# Predictions of a model fitted to DFT (not simulated directly)

We ran ML-r2SCAN+rVV10 on Rb14Sr3Zr7Cl30F18 [P21/c] and found that its incompressibility is 21.0 GPa.

When Si0.76Al0.14Ge0.1O1.93 glass is calculated with ML-r2SCAN+rVV10 (remark: a learned potential made the glass), the density is 2.42 g/cm^3.

When trigonal Ga2PTe [P-3m1] is calculated with ML-r2SCAN (remark: without LO-TO splitting), the highest phonon wavenumber at q = 0 (without LO–TO splitting) is 372 cm⁻¹.

When triclinic C15H11NO4S [P-1] is calculated with ML-r2SCAN+U, the valence-band hole effective mass is 9.2 m_0.

When the (112) facet of tetragonal Ti3Ge (titanium germanide) [I-4] is calculated with ML-r2SCAN, the work function Φ is 3.76 eV.

When Cs4K2BiP [P-6m2] is calculated with ML-r2SCAN+rVV10, the ΔHf is -0.44 eV per atom.

When monoclinic Cu4VCl6F [Cm] is calculated with ML-HSE06, the predicted E_gap is 1.22 eV.

We ran ML-r2SCAN on cubic Cs4OsH6 (cesium osmium hydride) [Im-3m] and found that its average linear thermal expansivity at room temperature is 28.8 ppm/K.

When rhombohedral Zr2Te2H2BrCl [R3m] (carriers: both) is calculated with ML-HSE06 with spin-orbit coupling where it matters, the electron band mass is 0.75 m_0.

When the Co(O) alloy at 550 K is calculated with ML-r2SCAN, the GB segregation free energy is -1.04 eV.

When Pd in dilute solid solution in cubic Ir [Fm-3m] is calculated with ML-r2SCAN, the solution enthalpy referenced to the pure solute element is 0.63 eV.

We ran ML-r2SCAN on monoclinic intermetallic La3Pt4 [C2/m] and found that its ΔHf is -1.19 eV per atom.